calcium metavanadate (CaV$_{2}$O$_{6}$) in C2/m, (1 0 0) surface plane, from the bulk band edges | ML-r2SCAN | ionization potential 8.9 eV
BaCaO2 in No. 62, (100)-oriented surface, from the bulk band edges | ML-HSE06 | ionization potential 4.1 eV
In$_{2}$Au$_{3}$F$_{9}$(0 0 1) surface in C2/m, from the bulk band edges | ML-r2SCAN | ionization potential 6.6 eV
Na$_{3}$SbTe$_{3}$(2 1 0) surface in P2$_{1}$3, from the bulk band edges | ML-r2SCAN+rVV10 | ionization potential 4.9 eV
barium carbide (BaC$_{2}$) in C2/c, (1 0 $\bar{1}$) surface plane, from the bulk band edges | ML-r2SCAN | ionization potential 4.7 eV
HfAlAsO6 in I41/a, (001) surface, from the bulk band edges | ML-r2SCAN | ionization potential 8.0 eV
TlBSe3 in F-43m, (110) surface, from the bulk band edges | ML-r2SCAN | ionization potential 5.3 eV
calcium plumbate (Ca$_{2}$PbO$_{4}$) in Pbam, (1 1 0) surface plane, from the bulk band edges | ML-r2SCAN | ionization potential 4.7 eV
Rb$_{5}$CaAg$_{2}$SbP$_{2}$(1 1 $\bar{1}$) surface in C2, from the bulk band edges | ML-r2SCAN+rVV10 | ionization potential 2.3 eV
Ga3Al3O8 in P-1, (111) surface, from the bulk band edges | ML-r2SCAN | ionization potential 6.3 eV
Rb$_{2}$LiLa(YO$_{3}$)$_{2}$(0 0 1) surface in P2$_{1}$/c, from the bulk band edges | ML-r2SCAN | ionization potential 2.1 eV
SrB$_{2}$C$_{2}$(2 1 1) surface in I4/mcm, from the bulk band edges | ML-r2SCAN | ionization potential 3.5 eV